Approximate values from a learned model (not first-principles results)

Calculations on Al1 Ga1 S5 Sr2(010) surface in Cmc21, No. 36 (from the bulk band edges) with ML-r²SCAN+rVV10 yield a VBM depth below vacuum of 6.67 eV.

Calculations on MnRh3Ge2 in P63/mmc with ML-r2SCAN yield a formation energy per atom of -0.51 eV atom⁻¹.

Calculations on Pd6 Sb1 Sr2(0001) surface in R-3m, No. 166 with ML-r2SCAN yield a WF of 2.81 eV.

With an ML model of the study of adsorption in HSE06+D4 (starting from r²SCAN's structures), we obtain for O32 Po1 Sn7 Sr16(100) surface in P2/m, No. 10 an E_ads(H) from HSE06+D4 of -0.21 eV.

Calculations on the (001) surface of Zn2TeO4 in P21/m with ML-r2SCAN yield a VBM depth below vacuum of 5.94 eV.

With ML-r²SCAN with HSE06 band edges, we obtain for Cd2SeTe(110) covered by Co2Si (remark: this method failed a lab check) a φBn of -0.21 eV.

Calculations on (OF2)(PF5) in P1 with ML-r²SCAN+rVV10 yield a mh* of 29.3 m_0.

Calculations on Co1 Ga1 Mn1 in I4mm, No. 107 with ML-r2SCAN yield a bulk modulus B of 142 GPa.

With ML-HSE06, we obtain for spinel Na2WO4 an ε_inf of 2.69.

With ML-r2SCAN, we obtain for Li3 O4 Sb1(11-1) surface in C2/m, No. 12 (from the bulk band edges) a VBM depth below vacuum of 6.70 eV.

With ML-HSE06, we obtain for Pr5 Rb7 S2 in Immm, No. 71 (remark: 4f levels left out) an estimated band gap Eg of 0.00 eV.

Calculations on R-3m PdCoO2(01-12) on P63mc GaN(10-10) with ML-r²SCAN+rVV10 (remark: this method failed a lab check) yield a work of separation per unit area of 1.63 J/m^2.